1. Nb2MoCr in P4/mmm: ML-DFT (r2SCAN) E_coh per atom 5.42 eV/atom